# Properties predicted by machine learning for possibly hypothetical materials

With ML-HSE06 + spin-orbit coupling, we obtain for GaAs0.625P0.375/In0.5Al0.5As0.5P0.5 on GaP0.25Sb0.75(110) (remark: this method failed a lab check) a valence-band offset (GaAs0.625P0.375 minus In0.5Al0.5As0.5P0.5) of 0.45 eV.

Calculations on GaSi2Ag2GeTe3 [P1] with ML-DFT-r2SCAN yield an enthalpy of formation of -0.07 eV per atom.